Rough figures, taken from calculations and perturbed at random

gallium nitride, Ca–B defect pair (Ca_Ga–B_Ga) by approximate HSE06 → binding energy (positive if they attract) (between neutral defects) 0.92 eV
CuAu-I ordered GaInAs2 (space group #115), Si–Si defect pair (Si_In–Si_In), compositionally ordered alloy by approximate HSE06 → binding energy (positive if they attract) (Si_In(+1) + Si_In(+1) → Si_In–Si_In(+2)) -0.07 eV
HfO2 (space group Pca21), F on O's site next to Ti on Hf's site by approximate HSE06 → binding energy (positive if they attract) (F_O(+1) + Ti_Hf(-1) → F_O–Ti_Hf(0)) 0.85 eV
sinoite (disilicon dinitride oxide), P–P defect pair (P_Si–P_Si) by approximate HSE06 (remark: some electrons of P_Si–P_Si(-4) may be the host's own; P_Si–P_Si(-4) may not be converged; some electrons of P_Si(-3) may be the host's own) → binding energy (positive if they attract) (Fermi level at the conduction band's bottom) -1.68 eV